Sn (I41/amd), dilute Ta solute by ML-DFT-r2SCAN -> heat of solution ΔH_sol from the pure element 2.21 eV